Properties predicted by machine learning for materials that may not exist (not calculations):

With ML-DFT (r2SCAN), we obtain for amorphous As23Sn20Sb3Te54 (remark: a learned potential made the glass) a zero-frequency dielectric constant of 36.8.